Surrogate-model predictions

surrogate r2SCAN run on 3C-SiC in F-43m, Y diffusing interstitially, charge state +1 finished: migration barrier = 1.82 eV